{"formula": "cubic K2Mn21Te15Br20", "sg": "I2_13, No. 199", "xc": "ML-r2SCAN+rVV10", "vibrational free energy at 1000 K [meV/atom]": -505}
{"formula": "rhombohedral Mn3In2Cl8", "sg": "R-3m, No. 166", "xc": "ML-r2SCAN+U+rVV10", "ΔE to next CB (same spin) [eV]": 0.02}
{"formula": "tetragonal Hf3Ir4Ga", "sg": "P4/mmm, No. 123", "xc": "ML-r²SCAN", "ρ [g/cm³]": 17.4}
{"formula": "Ta2TiBr9", "sg": "P-1", "xc": "ML-r²SCAN", "r²SCAN bandgap excluding SOC [eV]": 0.60}